ML-r²SCAN predicts that SrAu2Sn2 (P21/m) has a daylight through a 10 nm film of 34.8 %. ML-r²SCAN gives orthorhombic SrAg₃As₂ (Imma) an elastic constant (C33) of 101 GPa. ML-r²SCAN+rVV10 predicts that triclinic C₂₂F₂₈MnTa₄O₆ (P1̄) has a magnetisation of 0.057 T. ML-r²SCAN gives cubic strontium disulfate (SrS₂O₇) (Pa3̄) a bulk over shear modulus of 3.36. ML-r²SCAN predicts that PrCu2Hf (Fm-3m) has an absorption of a small sphere in water (400 to 700 nm) of 19.9 μm²/μm³. ML-r²SCAN+rVV10 gives tetragonal Zr₂Sn (P4/nmm) a universal anisotropy index of 4.4. ML-r²SCAN+rVV10 gives orthorhombic UIrGe (Pnma) a cohesive energy of 6.56 eV/atom. ML-r²SCAN predicts that monoclinic Ni₂AuCu₂Be₂ (C2/m) has a formation energy with spin-orbit coupling of -0.15 eV/atom. ML-HSE06 gives V4Zn7 (P-1) a lead of parallel spins over the best other order of -58 meV per magnetic atom. ML-r²SCAN gives tetragonal Pd₅CdP (P4/mmm) an interband ε2 (1.25 eV) of 33.1. ML-r²SCAN gives a neutral Mn-site vacancy in monoclinic TaMnBiAs (Pm) a change of the net moment by a vacancy of 2.352 μB. ML-r²SCAN gives tetragonal Co₂NiAlN (P4/mmm) an interband ε2 (0.75 eV) of 25.9. ML-r²SCAN+SOC predicts that orthorhombic AgAcHfS₄ (Imma) has a valence spin splitting coefficient α of 0.0000 eV Å. ML-r²SCAN gives triclinic ZnCr₂NiMoO₁₀ (P1̄) a predicted gap slope with log volume of 1.20 eV. ML-r²SCAN+rVV10 gives orthorhombic Ba₄OS₃ (Cmmm) a widest phonon gap of 5 cm-1. ML-r²SCAN gives ZnAl10O16 (Cm) a largest harvesting figure of 0.41 GPa. ML-r²SCAN+rVV10 and r²SCAN predicts that AgAl2(OH)6Cl (P63/mcm) has a hole Frohlich coupling of 10.4. ML-r²SCAN+rVV10 predicts that triclinic Te₄I₂O₁₅ (P1) has a gap slope with pressure of 9 meV/GPa. ML-r²SCAN gives cubic ZrNiGeZn (F4̄3m) a wavelength (dip in reflectance) of 560 nm. ML-r²SCAN predicts that monoclinic In₂CuSi₂ (C2/m) has a bulk over shear modulus of 2.65. ML-r²SCAN predicts that rhombohedral SrRhPdIn (R3m) has a Debye temperature of 220 K. ML-r²SCAN+rVV10 gives Hf2Ge3Te5Se5 (Cmm2) (at 300 K) a lattice thermal conductivity of 2.88 W/(m K). ML-r²SCAN predicts that hexagonal IrAuZn (P6₃/mmc) has a reflectance (450 nm) of 54.8 %. ML-r²SCAN+U predicts that monoclinic YTi(PO₄)₂ (C2) has a vibrational free energy (100 K) of 89.7 meV/atom. ML-r²SCAN predicts that Tl2Pb(NO3)2Cl2 (I41/amd) has a total infrared intensity of 6514 km/mol. ML-r²SCAN+rVV10 gives the In(101)/MoO₂(100) interface a spacing of 2.05 Å. ML-r²SCAN gives tetragonal Ba₃LaMg₄ (P4/mmm) an elastic constant (C13) of 16 GPa. ML-r²SCAN gives KCaMoTcO8 (I-4) a volume of 15.0 Å³/atom. ML-r²SCAN predicts that orthorhombic La₂ZrSe₅ (Pnma) has a vibrational free energy (100 K) of 18.9 meV/atom. ML-r²SCAN predicts that monoclinic Y₃HfN₄ (C2/m) has a magnetic moment of 0.000 μB/atom. ML-r²SCAN+rVV10 predicts that Ni2AlTe6 (C2/m) has a spin polarisation at Fermi level of 16 %. ML-r²SCAN+rVV10 predicts that monoclinic Cu₂HgSnTe₂S₂ (C2) has a magnetic moment of 0.000 μB/atom.